ML-DFT (r2SCAN) predicts that orthorhombic intermetallic ZrPtCu$_{14}$ (space group Amm2) has an imaginary part of the interband dielectric function at 2 eV of 20.1. ML-DFT (r2SCAN) gives monoclinic intermetallic Ga$_{3}$CuNi$_{4}$Ir$_{4}$ (space group Cm) an imaginary part of the interband dielectric function at 2 eV of 24.8. ML-DFT (r2SCAN) gives rock-salt PuSe an imaginary part of the interband dielectric function at 2 eV of 7.6. ML-DFT (r2SCAN) gives cubic tantalum aluminum iron germanide (Ta$_{3}$Al$_{2}$Fe$_{10}$Ge$_{5}$) (space group Fm$\bar{3}$m) an imaginary part of the interband dielectric function at 2 eV of 22.2. ML-DFT (r2SCAN) gives LiCa2Co3Si3Pt (space group P3) an imaginary part of the interband dielectric function at 2 eV of 15.0. ML-DFT (r2SCAN) gives tetragonal intermetallic MgZnAl$_{2}$ (space group P4/mmm) an imaginary part of the interband dielectric function at 2 eV of 35.3. ML-r²SCAN+rVV10 gives tetragonal gold aluminum telluride (AuAl$_{2}$Te$_{4}$) (space group P$\bar{4}$2m) an imaginary part of the interband dielectric function at 2 eV of 1.72. ML-DFT (r2SCAN) gives monoclinic Ga$_{11}$PdPt$_{5}$Sc$_{10}$Zr (space group P2$_{1}$/m) an imaginary part of the interband dielectric function at 2 eV of 21.7.